# A fitted model's guesses for real and hypothetical materials

- La8Mo (space group Pnnm, orthorhombic), (0 2 1)-oriented surface: ML-r²SCAN work function Φ 2.84 eV
- Ti2AlN/AlGaAs2(110) Schottky contact: ML-r²SCAN energy per unit interface area -0.03 J/m^2
- Pd(100)/single-layer α-In2Se3 (octahedral In down) junction: ML-r2SCAN+rVV10 work of separation without relaxation 2.12 J/m^2
- Cu5ZnSc2Ga4O13 (space group P-6m2, hexagonal): ML-r2SCAN+U shear modulus 51 GPa
- RaRuF6 (space group R-3m, rhombohedral), (01-12)-oriented surface: ML-r²SCAN specific surface energy 0.29 J/m^2
- As2SiO5 (space group Cmc21, orthorhombic), (1 1 0)-oriented surface: ML-r2SCAN+rVV10 specific surface energy 0.29 J/m^2
- Ba5SnTe6 (space group C2/m): ML-r2SCAN+rVV10 hole eff. mass 3.01 m_e
- amorphous Ca66Ti34 oxide: ML-r²SCAN (remark: a learned potential made the glass) εs 15.7
- β-Al0.75Ga1.25O3/β-Al0.25In0.25Ga1.5O3 heterojunction on a (−201) β-AlIn0.25Ga0.75O3 substrate: an ML model of a dielectric-dependent hybrid + spin-orbit coupling (remark: this method failed a lab check) ΔEc (β-Al0.25In0.25Ga1.5O3 relative to β-Al0.75Ga1.25O3) -0.47 eV
- Pbca PdS2(001) on F-43m GaN(100), fit 3: ML-r2SCAN+rVV10 (remark: this method failed a lab check) interface separation energy 1.73 J/m^2
- film of P4/mmm MnIr(110) on P-43m Cu3TaSe4(100): ML-r2SCAN+rVV10 with HSE06 band edges (remark: this method failed a lab check) electron Schottky barrier 1.14 eV
- SbNi3S4 (space group P-43m, cubic): ML-r²SCAN shear modulus 24.6 GPa